Estimates for ideal, clean interfaces

KMgH₃ (110) on a ZnSe (110) substrate
functional: ML-r2SCAN+rVV10
work of separation (WoS): 0.99 J m-2